Rough figures, taken from calculations and perturbed at random

Within approximate HSE06, Sc occupying one Ga site paired with a vacant Ga site at nearest-neighbour distance in wurtzite GaN (remark: Sc_Ga–v_Ga can rearrange into a lower defect) is found to have a (0/-1) level measured from the valence band maximum of 1.21 eV.
The interstitial Ti atom carrying total charge +4 in ZrSiO4 (I41/amd) (zircon-type) was studied in approximate r2SCAN (remark: In r2SCAN a form with the displaced host atom further from the guest, or the host further rearranged, lies up to 0.6 eV below the lowest compact form), where its diffusion barrier (along [0 0 1]) equals 0.61 eV.
The Mg_Al-Si_Al complex in α-Al2O3 (R-3c) was studied in approximate HSE06, where its location of ε(0/-2) above the valence band edge equals 6.81 eV.
A vacancy of O next to interstitial H in MgO (Fm-3m) was studied in approximate HSE06 (remark: the atom fills the vacancy), where its complex binding energy with E_F at the conduction band's bottom equals 0.41 eV.